{"formula": "crystalline AlTiN2/a-Al2O3, with 2 interfacial O atoms per nm²", "xc": "ML-r²SCAN", "remark": "a learned potential made the glass; this method failed a lab check", "effective work function [eV]": 3.88}
{"formula": "crystalline Ta3NbN4/a-HfO2, with 4.5 interfacial O atoms per nm²", "xc": "ML-r²SCAN", "remark": "a learned potential made the glass; this method failed a lab check", "effective work function [eV]": 4.59}
{"formula": "SrZr/a-SiO2", "xc": "ML-r²SCAN", "remark": "a learned potential made the glass; this method failed a lab check", "effective work function [eV]": 2.88}
{"formula": "Al3Sr on amorphous HfO2", "xc": "ML-r²SCAN", "remark": "a learned potential made the glass; this method failed a lab check", "effective work function [eV]": 3.28}